| formula | symmetry | method | αs (opaque sample) [%] |
|---|---|---|---|
| La5Ir3Al2 | I213 | ML-r2SCAN | 46.6 |
| TiV2Zn | F-43m | ML-r2SCAN | 44.0 |
| Sr2LaZn2Sb4Pt7 | P-3c1 | ML-r2SCAN | 44.6 |
| Ga3Fe4Co3Mo4 | Pm | ML-r2SCAN | 39.9 |
| Mg2IrBi | R3 | ML-r2SCAN | 48.6 |
| SmO | Fm-3m | ML-r2SCAN | 16.8 |
| LaAgPt2 | Fm-3m | ML-r2SCAN | 42.1 |
| Hf2ScGa2Co | P6/mmm | ML-r2SCAN | 46.3 |
| CuNb4S8 | P63/mmc | ML-r2SCAN | 66.9 |
| MgAg5Te | P4/mmm | ML-r2SCAN | 30.2 |
| NbRh5Ge4 | P4/mmm | ML-r2SCAN | 42.0 |
| Co2NbGa | Fm-3m | ML-r2SCAN | 48.7 |
| La3Ir2In3 | C2/m | ML-r2SCAN | 43.7 |
| Ta2Nb6Fe3Pt14 | Cmc21 | ML-r2SCAN | 40.0 |
| OsRhP | P2/m | ML-r2SCAN | 42.5 |
| NdPtGe2 | Immm | ML-r2SCAN | 49.0 |